# Estimates from a network trained on simulations for materials that may not exist (not simulated directly)

compound & space group & functional & modulus of rigidity [GPa] \\
\hline
InGeAsS & P3m1 & ML-r²SCAN+rVV10 & 20.0 \\